MgGa₄'s ML-estimated bulk modulus is 55 GPa.
The reference value for the ML-estimated bulk modulus of Sc₂Mo₂O₉ is 88 GPa.
Dy3Y2S7 / ML-estimated compression modulus / 69 GPa
V3O2 — ML-estimated bulk modulus: 209 GPa
At room temperature the ML-estimated bulk modulus of GaNS₂F₄ is approximately 12 GPa.
In contrast, Tb₃Ga₅S₁₂ has an ML-estimated modulus of compression of 51 GPa.